ML-r2SCAN predicts that RhAg3 [#63] has a reflectivity at the dip wavelength of 56.5 %.
ML-r2SCAN predicts that Mg3Ir2Ga [#227] has a reflectivity at the dip wavelength of 49.6 %.
ML-r2SCAN predicts that SrYCuSb3 [#69] has a reflectivity at the dip wavelength of 40.2 %.
ML-r2SCAN predicts that DyCoZn [#62] has a reflectivity at the dip wavelength of 55.3 %.
ML-r2SCAN gives HfRuGa [#189] a reflectivity at the dip wavelength of 44.4 %.
ML-r2SCAN predicts that ThCu3N [#221] has a reflectivity at the dip wavelength of 35.0 %.
ML-r2SCAN predicts that Ta2NbSb [#131] has a reflectivity at the dip wavelength of 52.5 %.
ML-r2SCAN gives Hf14Sc17Ga14C8 [P-4m2] a reflectivity at the dip wavelength of 45.9 %.
ML-r2SCAN gives LiLaPd6B [#131] a reflectivity at the dip wavelength of 48.4 %.
ML-r2SCAN predicts that HfCuAuIn [F-43m] has a reflectivity at the dip wavelength of 42.2 %.
ML-r2SCAN predicts that LaNiAuGe2 [#119] has a reflectivity at the dip wavelength of 43.2 %.
ML-r2SCAN gives BaAgGa4 [Pmma] a reflectivity at the dip wavelength of 60.3 %.
ML-r2SCAN+U predicts that Sr3Ga2CrO9 [#166] has a reflectivity at the dip wavelength of 10.7 %.
ML-r2SCAN predicts that Mn3S4 [#11] has a reflectivity at the dip wavelength of 28.3 %.
ML-r2SCAN gives Ta5GaRu4 [#123] a reflectivity at the dip wavelength of 51.1 %.
ML-r2SCAN gives BaCa2Si6 [#12] a reflectivity at the dip wavelength of 41.4 %.
ML-r2SCAN predicts that Cu2NbSc [#5] has a reflectivity at the dip wavelength of 48.3 %.
ML-r2SCAN predicts that Ca11TiAl3Rh [#162] has a reflectivity at the dip wavelength of 47.5 %.
ML-r2SCAN+rVV10 predicts that BaMg6Se4 [I4/mmm] has a reflectivity at the dip wavelength of 22.3 %.
ML-r2SCAN gives Sc3AuEu3Ge2 [P-62m] a reflectivity at the dip wavelength of 39.7 %.
ML-r2SCAN predicts that Y2MnAl6 [#225] has a reflectivity at the dip wavelength of 50.6 %.
ML-r2SCAN predicts that N2IrAu3 [#194] has a reflectivity at the dip wavelength of 40.9 %.
ML-r2SCAN gives LaAg2Al3 [#191] a reflectivity at the dip wavelength of 54.3 %.
ML-r2SCAN gives Y6Ge5In [#65] a reflectivity at the dip wavelength of 46.2 %.
ML-r2SCAN gives LaY6Sc2 [#189] a reflectivity at the dip wavelength of 52.9 %.
ML-r2SCAN gives Ca3RhGa3Si2 [#189] a reflectivity at the dip wavelength of 45.2 %.
ML-r2SCAN predicts that CaMgZn6 [R-3m] has a reflectivity at the dip wavelength of 69.0 %.
ML-r2SCAN gives CaHf3Ga3Ni7Ag [Amm2] a reflectivity at the dip wavelength of 47.2 %.
ML-r2SCAN predicts that ScZrNiRh [#99] has a reflectivity at the dip wavelength of 36.3 %.
ML-r2SCAN+rVV10 predicts that Zr2Ni2GeTe5Se2 [#71] has a reflectivity at the dip wavelength of 37.0 %.
ML-r2SCAN gives Ba2Ag6Ga3 [#189] a reflectivity at the dip wavelength of 57.1 %.
ML-r2SCAN gives Ca6Ti9AlPd5Pt2 [#123] a reflectivity at the dip wavelength of 40.6 %.